Machine-learning estimates, not calculations

According to ML-estimated r²SCAN+rVV10, Heusler Co₂MnGe (111) on a tetragonal LaOF (101) substrate (remark: this method failed a lab check: work of separation) has a work of separation of 1.65 J/m².
According to ML-estimated r²SCAN+rVV10, Pm-3m YMg(111) on Fm-3m LaMg3(111) has a work of separation of 2.52 J/m².
According to ML-estimated r²SCAN+rVV10, La(001) on TaN-ended Ta2N(11−21) (ε-Fe2N structure) (remark: this method has passed no lab check, and failed one on pairs that react) has a work of separation of 2.52 J/m².
According to ML-estimated r²SCAN+rVV10, cubic SrTl (111) on a rhombohedral Bi₂Te₂Se (0001) substrate (remark: this method failed a lab check: work of separation) has a work of separation of 0.9 J/m².
According to ML-estimated r²SCAN+rVV10, tetragonal Ta₂B (001) on a pyrite-type PtAs₂ (100) substrate (remark: this method failed a lab check: work of separation) has a work of separation of 3.9 J/m².
According to ML-estimated r²SCAN+rVV10, C15 NdMg₂ (100) on a hexagonal NbN (101̄2) substrate has a work of separation of 3.62 J/m².
According to ML-estimated r²SCAN+rVV10, cubic ScS (100) on a MAX-phase Ti₂GaN (0001) substrate has a work of separation of 2.49 J/m².
At the ML-estimated r²SCAN+rVV10 level, orthorhombic MgTe₂O₅ (001) on a tetragonal LiOH (001) substrate shows a work of separation of 0.21 J/m².
According to ML-estimated r²SCAN+rVV10, cubic KCl (100) on a monoclinic ZnWO₄ (110) substrate has a work of separation of 0.55 J/m².
At the ML-estimated r²SCAN+rVV10 level, trigonal Te (101̄0) on a tetragonal NbO₂ (100) substrate shows a work of separation of 0.47 J/m².
At the ML-estimated r²SCAN+rVV10 level, P4/nmm LaOF(001) on I4/mmm Ba3In2O6(001) shows a work of separation of 1.3 J/m².
According to ML-estimated r²SCAN+rVV10, bcc Mo (110) on a rhombohedral ZnPdF₆ (0001) substrate (remark: this method failed a lab check: work of separation) has a work of separation of 5.16 J/m².